Estimated by a model fitted to DFT

| formula | space group | system | functional | result |
|---|---|---|---|---|
| h-BN | - | pair made of antisite B on the N sublattice and Zr at the B position | estimated HSE | binding energy of the complex (> 0 is attractive) for Fermi level in the middle of the gap 1.59 eV |
| InGaZnO4 | P2/m | Hf on In's site next to Re on In's site, an ordered alloy | surrogate HSE | binding energy of the complex (> 0 is attractive) for neutral defects 0.2 eV |
| hexagonal La2O3 | - | pair made of H in an interstitial position and vanadium in an interstitial position | surrogate HSE | binding energy of the complex (> 0 is attractive) for H_i⁺ + vanadium_i²⁺ → (H_i-vanadium_i)³⁺ -0.07 eV |
| C | Fd-3m, No. 227 | pair made of substitutional As and Cr in an interstitial position | surrogate HSE | binding energy of the complex (> 0 is attractive) for Fermi level at the valence band maximum -1.64 eV |